# ML estimates for real and hypothetical materials (not simulated directly)

[an ML model of the study of a defect (r²SCAN+rVV10, against HSE06's band edges)] Hf₂N₂Te (P2₁/m), hydrogen interstitial (Hᵢ) (remark: further charges may be stable): defect formation energy (DFE) with E_F at the center of the band gap, under defect-favoring growth conditions = 1.35 eV
[an ML model of the study of a defect (r²SCAN+rVV10, against HSE06's band edges)] BaGe11Se21F10 (P-4), Bi on Ge's site (remark: further charges may be stable): defect formation energy (DFE) with E_F at the center of the band gap, under defect-favoring growth conditions = 1.43 eV
[ML-r²SCAN with HSE06 band edges] double perovskite MoZnBa₂O₆, sodium replacing zinc (Na(Zn)), at the defect's most favorable μ limit (remark: further charges may be stable): formation energy for E_F in the middle of the band gap = 0.29 eV
[ML-r²SCAN with HSE06 band edges] LiMn2PS4 (Pmn21), S vacancy, in the growth that favours it most (remark: further charges may be stable): formation energy for E_F in the middle of the band gap = 1.65 eV
[ML-r²SCAN with HSE06 band edges] gallium trifluoride (GaF₃) (R3̄c), hydrogen interstitial (Hᵢ), at the defect's most favorable μ limit (remark: further charges may be stable): formation energy for E_F in the middle of the band gap = 0.27 eV
[ML-r²SCAN with HSE06 band edges] SnTiCa₂Si₂O₁₀ (P1̄), beryllium replacing titanium (Be(Ti)), at the defect's most favorable μ limit (remark: further charges may be stable): formation energy for E_F in the middle of the band gap = 1.90 eV
[ML-r²SCAN+rVV10 with HSE06 band edges] NbAu₃Te₄ (P4̄3m), tungsten replacing niobium (W(Nb)), at the defect's most favorable μ limit (remark: further charges may be stable): formation energy for E_F in the middle of the band gap = 1.56 eV
[ML-r²SCAN with HSE06 band edges] zinc diphosphate (Zn₂P₂O₇) (C2/m), hydrogen interstitial (Hᵢ), at the defect's most favorable μ limit (remark: further charges may be stable): formation energy for E_F in the middle of the band gap = 1.01 eV
[ML-r²SCAN+rVV10 with HSE06 band edges] MoWSe₂S₂ (P6̄m2), antimony replacing selenium (Sb(Se)), at the defect's most favorable μ limit (remark: further charges may be stable): formation energy for E_F in the middle of the band gap = 1.07 eV
[ML-r²SCAN+rVV10 with HSE06 band edges] Ba₂SiTe₄ (P2₁/m), strontium replacing barium (Sr(Ba)), at the defect's most favorable μ limit (remark: further charges may be stable): formation energy for E_F in the middle of the band gap = 0.04 eV
[ML-r²SCAN with HSE06 band edges] AcBaO₂Br (I4mm), terbium replacing bromine (Tb(Br)), at the defect's most favorable μ limit (remark: further charges may be stable): formation energy for E_F in the middle of the band gap = 1.17 eV
[ML-r²SCAN+rVV10 with HSE06 band edges] Mg₂SrNa₃P₃ (P1), chromium replacing magnesium (Cr(Mg)), at the defect's most favorable μ limit (remark: further charges may be stable): formation energy for E_F in the middle of the band gap = 0.63 eV
[ML-r²SCAN with HSE06 band edges] WCu₄O₅ (Pma2), tungsten-on-copper antisite (W(Cu)), at the defect's most favorable μ limit (remark: further charges may be stable): formation energy for E_F in the middle of the band gap = 4.96 eV
[an ML model of the study of a defect (r²SCAN, against HSE06's band edges, with one trapped carrier's self-interaction removed)] Zr₃SnO₈ (P1), lithium interstitial (Liᵢ) (remark: further charges may be stable): defect formation energy (DFE) with E_F at the center of the band gap, under defect-favoring growth conditions = 0.61 eV
[ML-r²SCAN+rVV10 with HSE06 band edges] SnZnO2 (P3m1), Zn on O's site, in the growth that favours it most (remark: further charges may be stable): formation energy for E_F in the middle of the band gap = 2.64 eV
[an ML model of the study of a defect (r²SCAN, against HSE06's band edges)] GaMgON (Pca2₁), fluorine interstitial (Fᵢ) (remark: further charges may be stable): defect formation energy (DFE) with E_F at the center of the band gap, under defect-favoring growth conditions = 3.49 eV
[ML-r²SCAN with HSE06 band edges] tricadmium silicate (Cd₃SiO₅) (P4/nmm), dysprosium replacing cadmium (Dy(Cd)), at the defect's most favorable μ limit (remark: further charges may be stable): formation energy for E_F in the middle of the band gap = -1.02 eV
[ML-r²SCAN with HSE06 band edges] GdSbO₄ (C2/c), tin replacing gadolinium (Sn(Gd)), at the defect's most favorable μ limit (remark: further charges may be stable): formation energy for E_F in the middle of the band gap = 0.91 eV
[ML-r²SCAN with HSE06 band edges] double perovskite calcium orthotellurate, nickel interstitial (Niᵢ), at the defect's most favorable μ limit (remark: further charges may be stable): formation energy for E_F in the middle of the band gap = 2.99 eV
[ML-r²SCAN with HSE06 band edges] RbYMo2O8 (Pbcn), Y vacancy, in the growth that favours it most (remark: further charges may be stable): formation energy for E_F in the middle of the band gap = 4.32 eV
[ML-r²SCAN with HSE06 band edges] W₄Y₂O₁₅ (P2₁/c), oxygen interstitial (Oᵢ), at the defect's most favorable μ limit (remark: further charges may be stable): formation energy for E_F in the middle of the band gap = 2.21 eV
[ML-r²SCAN+rVV10 with HSE06 band edges] LiFrTe (Pnma), vacant lithium site (Va(Li)), at the defect's most favorable μ limit (remark: further charges may be stable): formation energy for E_F in the middle of the band gap = 0.07 eV
[ML-r²SCAN with HSE06 band edges] NbCuS₃ (Pnma), magnesium replacing copper (Mg(Cu)), at the defect's most favorable μ limit (remark: further charges may be stable): formation energy for E_F in the middle of the band gap = 0.77 eV
[ML-r²SCAN with HSE06 band edges] CuYPbS₃ (Pnma), hydrogen interstitial (Hᵢ), at the defect's most favorable μ limit (remark: further charges may be stable): formation energy for E_F in the middle of the band gap = 1.60 eV